Compound & Space group & System & Functional & Remark & Result \\
\hline
Ni3Pd3Cl2O16 & R-3m, rhombohedral & - & ML-r2SCAN+U+rVV10 & - & bulk modulus 71 GPa \\
Mo55Hf7B38 amorphous alloy & - & - & ML-DFT (r2SCAN) & a learned potential made the glass; the modulus is about 15% above a fully relaxed glass's & Young's modulus 248 GPa \\
LaZr2MnNiTe4O22 & C2 & - & ML-r2SCAN+U & - & mean electron mass 6.2 electron masses \\
AgAlO2 & R-3m, rhombohedral & Si-on-Al substitution & ML-r2SCAN with HSE06 band edges & further charges may be stable & transition level above valence band (+1/0) 2.70 eV \\
tantalum(110)/tungsten trioxide (001) (monoclinic tungsten trioxide type) & - & - & ML-r2SCAN+rVV10 with HSE06 band edges & - & electron barrier -0.04 eV \\
Ge3Ga & P-4m2, tetragonal & Ge vacancy diffusion, path: the easiest & ML-HSE06 on a learned potential's paths & - & migration barrier 0.37 eV \\
Ca2MnNbO6 & P1, triclinic & (0 1 1) slab & ML-DFT (r2SCAN) & - & surface energy 1.19 J/m² \\
In0.0625Al0.9375Sb/aluminum antimonide interface on a (001) Zn0.0625Mg0.9375Se substrate & - & - & ML-HSE06+SOC & this method failed a lab check & electron barrier from the first layer into the second 0.01 eV \\
Zn6Cu2SbRh2Au & Fm-3m, cubic & (1 0 0) slab & ML-r2SCAN+rVV10 & - & work function 4.50 eV \\
La3CoWO6Se3 & P63/m & - & ML-DFT (r2SCAN) & - & mean electron mass 3.1 electron masses \\
La14Nd2Pt16S5O35 & P21/m, monoclinic & - & ML-DFT (r2SCAN) & - & mean lattice thermal conductivity with one isotope of each element at 300 K by the Boltzmann equation in r2SCAN 3.5 W/(m K) \\
C4H2Cl2N4O3 & P21/c, monoclinic & neutral H vacancy defect, μ_H at the H-rich limit & ML-DFT (r2SCAN) & - & defect formation energy 2.03 eV \\